Rough figures, taken from calculations and perturbed at random

Task: estimate the approximate HSE06 result for the Sc_Si substitutional defect and F substituting for C side by side in 4H-SiC [P63mc].
Answer: ε(+1/0) measured down from the conduction band edge 1.76 eV

Task: estimate the approximate HSE06 result for C substituting for O and one Y atom in place of a host Hf atom side by side in polar orthorhombic HfO2.
Answer: stabilization energy of the pair in C_O(-1) + Y_Hf(-1) → C_O–Y_Hf(-2) -0.12 eV

Task: estimate the approximate HSE06 result for Ge on Zr's site next to Y on Zr's site in monoclinic ZrO2 [P21/c].
Answer: binding energy of the complex formed via Ge_Zr(-2) + Y_Zr(-1) → Ge_Zr–Y_Zr(-3) -0.33 eV